PuMn6CrF28 [No. 195]; ML-r²SCAN+U; E_f: -2.84 eV atom⁻¹
junction between Ga0.3125Al0.6875N and In0.0625Al0.25Ga0.6875N (substrate: GaN(0001)); ML-HSE06 + spin-orbit coupling (remark: this method failed a lab check); barrier height for holes going from Al0.6875Ga0.3125N to In0.0625Al0.25Ga0.6875N: -0.29 eV
B2Si2Se6 [No. 14]; ML-r²SCAN and r²SCAN+rVV10; static dielectric constant κ: 7.0
tetragonal copper dialuminide (101) on trigonal SrZn2As2 (0001); ML-r²SCAN+rVV10 with HSE06 band edges (remark: this method failed a lab check); electron injection barrier: 0.63 eV
CsRbTl2O2 [P-3m1]; ML-r²SCAN+rVV10; valence-band hole effective mass: 1.29 m_e
hexagonal SrCuAs (10-10) on top of cubic SiC2N4 (111); ML-r²SCAN+rVV10 with HSE06 band edges; barrier height for holes going from SrCuAs to SiC2N4: 3.34 eV
Ca8La14Y4Ti6Fe7 [No. 65]; ML-r²SCAN; K_0: 29.4 GPa
amorphous Si45La26Al25Nb4 oxide; ML-r²SCAN+rVV10 (remark: a learned potential made the glass); mass per unit volume: 3.82 g/cm^3
MnCd2In4Pb2 [Immm], (101) surface; ML-r²SCAN; work function: 3.97 eV
B0.37P0.34Ge0.29O1.985 glass; ML-r²SCAN+rVV10 (remark: a learned potential made the glass); formation energy: -2.19 eV atom⁻¹
junction between β-Al1.25In0.5Ga0.25O3 and β-Ga1.5In0.5O3 (substrate: β-Al0.75Ga1.25O3(−201)); an ML model of a dielectric-dependent hybrid + spin-orbit coupling (remark: this method failed a lab check); barrier height for holes going from β-Al1.25In0.5Ga0.25O3 to β-In0.5Ga1.5O3: -0.23 eV
RbMnP3O9 [No. 62]; ML-HSE; predicted energy gap: 5.55 eV
La5Si3N9(100) surface [No. 64], from the bulk band edges; ML-r²SCAN; valence band maximum below the vacuum level: 3.40 eV
YPt2 on AlGaAs2(110); ML-r²SCAN with HSE06 band edges (remark: this method failed a lab check); electron injection barrier: 0.84 eV
In0.67Ti0.28La0.05O1.64 glass; ML-r²SCAN (remark: a learned potential made the glass); static k value: 19.8
Au3Ga [Cmcm], (310) surface; ML-r²SCAN; E_ads(H) from r2SCAN: 0.04 eV